Estimated by a model fitted to DFT

[ML-r2SCAN+rVV10] trigonal La2O2S(01-11) with an orthorhombic BaTiO3(100) overlayer: work per unit area to separate the interface into two free surfaces = 1.51 J/m²
[ML-r2SCAN+rVV10] monoclinic Y2MoO6(010) with a cubic Nb3Sn(100) overlayer (remark: this method failed a lab check: work of separation): work per unit area to separate the interface into two free surfaces = 2.77 J/m²
[ML-r2SCAN+rVV10] R-3m CsICl2(12-32) on Fm-3m SrF2(110): work per unit area to separate the interface into two free surfaces = 0.23 J/m²
[ML-r2SCAN+rVV10] P63/mmc PdTe(0001) on I4/mcm Zr2Si(211): work per unit area to separate the interface into two free surfaces = 2.98 J/m²